Estimates, from a fitted model

Columns: ML-estimated forbidden gap [eV]; ML-estimated formation enthalpy [eV/atom]
CuBr2Se4 | 1.32 -0.23
Ba₁.₂Sn₂.₈Gd₂Fe₂O₁₁ | 1.95 -2.51
LaCuTeSe | 1.09 -1.34
SrV₂SnO₈ [C2/m] | 2.79 -2.51
Cd3Se2Cl2 | 2.58 -0.94
K₃Bi₂Cl₉ | 3.07 -1.56
CuAgPSe₃ | 1.50 -0.18
Ba₀.₀₆Sr₀.₉₄IBr | 5.36 -2.25
CuNi(CSb)₄ | 1.08 0.63
BeSnP₂ | 1.63 -0.28
Ga1.45Sb0.55O0.015 | 0.59 -0.07
Cd₀.₀₁Mg₁.₉₉Pb | 0.14 -0.15
CrGeAs₃ | 0.32 -0.17
Gd₀.₂Y₀.₈H₃ | 2.51 -0.63
RbCdSiO₃F | 5.06 -2.57
BaNa₂O₂ | 4.38 -2.07
Ba₂MgP₁.₉₂Si₀.₀₈ | 1.26 -1.12
Zn₃AsPS₈ [P4̄n2] | 2.63 -0.58
Ag₇SbMoS₈ | 1.57 -0.25
Cd₂Ag₂Zn₂S₅ | 2.24 -0.65
Cd₀.₄₇Hg₀.₅₃Se | 0.70 -0.45
GaSn₄Se₈ | 1.17 -0.46
NbMg₂P₃ | 1.17 -0.76
Rb₂SiSe₃ | 2.71 -1.17